At the ML-RPBE level, the Li2TaNbO6(22-1) surface [C2/c, no. 15] shows an E_ad of H using RPBE of 0.56 eV.